Calculated results with some random noise added

approximate HSE06 hybrid DFT predicts that the aluminum-silicon pair (Al(B)–Si(B)) in h-BN has a pair binding energy (energy released on pairing) for neutral defects of 0.71 eV.